Surrogate-model predictions

When a Ca–Cl defect pair (Ca_Si–Cl_i) in zircon-type ZrSiO4 is calculated with estimated HSE06 (remark: shallow levels aren't counted), the triple donor level (3+/2+) above Ev is 0.16 eV.
When a C–vacancy defect pair (C_O–V_Al) in theta-Al2O3 is calculated with surrogate HSE06 (remark: shallow levels aren't counted), the transition level (4+/3+) above Ev is 0.58 eV.
When C on Si's site next to interstitial C in α-quartz SiO2 (P3221) is calculated with ML-predicted HSE06 (remark: shallow levels aren't counted), the double acceptor level (−/2−) above Ev is 6 eV.
When a Ge–Sc defect pair (Ge_Mg–Sc_Mg) in MgO is calculated with ML-HSE06 (remark: shallow levels aren't counted), the transition level (+/−) above Ev is 5.53 eV.